Estimates from a network trained on simulations for possibly hypothetical materials

ML α-In2Se3 (octahedral In down)/ZrN(100) was studied in ML-r2SCAN+rVV10, where its energy per unit area to separate the interface into unrelaxed slabs equals 2.04 J/m2.
Within ML-r2SCAN+rVV10, ML BiOBr/Al(110) is found to have an energy per unit area to separate the interface into unrelaxed slabs of 0.31 J/m2.
Within ML-r2SCAN+rVV10, ML BiOCl/NiAl(110) is found to have an energy per unit area to separate the interface into unrelaxed slabs of 0.25 J/m2.
ML WSSe (Se side down)/PdTe2 was studied in ML-r2SCAN+rVV10, where its energy per unit area to separate the interface into unrelaxed slabs equals 0.29 J/m2.
ML phosphorene/Ir(110) was studied in ML-r2SCAN+rVV10, where its energy per unit area to separate the interface into unrelaxed slabs equals 5.05 J/m2.
ML PtSe2/Cd(10-10) was studied in ML-r2SCAN+rVV10, where its energy per unit area to separate the interface into unrelaxed slabs equals 0.50 J/m2.
ML SnSe/Y(0001) was studied in ML-r2SCAN+rVV10, where its energy per unit area to separate the interface into unrelaxed slabs equals 3.91 J/m2.
Within ML-r2SCAN+rVV10, ML antimonene/Nb(100) is found to have an energy per unit area to separate the interface into unrelaxed slabs of 4.77 J/m2.
Within ML-r2SCAN+rVV10, ML α-In2Se3 (octahedral In down)/Co(10-10) is found to have an energy per unit area to separate the interface into unrelaxed slabs of 3.11 J/m2.
Within ML-r2SCAN+rVV10, ML WSi2N4/TaC(100) is found to have an energy per unit area to separate the interface into unrelaxed slabs of 0.44 J/m2.
ML HfSe2/Tl(10-10) was studied in ML-r2SCAN+rVV10, where its energy per unit area to separate the interface into unrelaxed slabs equals 0.48 J/m2.
monolayer TiS3 on AuIn2(111) was studied in ML-r2SCAN+rVV10, where its energy per unit area to separate the interface into unrelaxed slabs equals 0.55 J/m2.
ML InSe/AuIn2(111) was studied in ML-r2SCAN+rVV10, where its energy per unit area to separate the interface into unrelaxed slabs equals 0.34 J/m2.
Within ML-r2SCAN+rVV10, monolayer PdS2 on VTe2 is found to have an energy per unit area to separate the interface into unrelaxed slabs of 0.29 J/m2.
Within ML-r2SCAN+rVV10, monolayer PdS2 on CoSi2(111) is found to have an energy per unit area to separate the interface into unrelaxed slabs of 1.14 J/m2.
Within ML-r2SCAN+rVV10, ML ZrSe3/PtTe is found to have an energy per unit area to separate the interface into unrelaxed slabs of 0.35 J/m2.
Within ML-r2SCAN+rVV10, monolayer h-BN on Y(0001) is found to have an energy per unit area to separate the interface into unrelaxed slabs of 1.12 J/m2.
Within ML-r2SCAN+rVV10, monolayer BiOCl on TaC(100) is found to have an energy per unit area to separate the interface into unrelaxed slabs of 0.48 J/m2.
monolayer GeSe on VSe2 was studied in ML-r2SCAN+rVV10, where its energy per unit area to separate the interface into unrelaxed slabs equals 0.37 J/m2.
Within ML-r2SCAN+rVV10, ML phosphorene/VS2 is found to have an energy per unit area to separate the interface into unrelaxed slabs of 0.33 J/m2.
ML GaSe/Ag(111) was studied in ML-r2SCAN+rVV10, where its energy per unit area to separate the interface into unrelaxed slabs equals 0.50 J/m2.
Within ML-r2SCAN+rVV10, monolayer MoSi2N4 on TiC(100) is found to have an energy per unit area to separate the interface into unrelaxed slabs of 0.39 J/m2.
ML WSSe (Se side down)/Sn(100) was studied in ML-r2SCAN+rVV10, where its energy per unit area to separate the interface into unrelaxed slabs equals 0.39 J/m2.
Within ML-r2SCAN+rVV10, monolayer ZrNCl on WSi2(110) is found to have an energy per unit area to separate the interface into unrelaxed slabs of 0.38 J/m2.